Surrogate-model predictions

Q: What does ML-predicted r2SCAN+rVV10 give for a P6<sub>3</sub>mc MoN(11-20)/I4/mmm Pa(110) stack?
A: The work of separation is 4.76 J/m2.